Within ML-HSE06+SOC, an In0.125Al0.1875Ga0.6875Sb/Al0.8125Ga0.1875Sb heterostructure, (110) orientation, at the in-plane lattice constant of GaSb (remark: this method failed a lab check) is found to have an electron barrier from the first layer into the second of 0.30 eV.